Q: What does ML-PBEsol give for C4Mg6O7Si4 (space group P-3m1)?
A: The predicted band gap is 1.90 eV.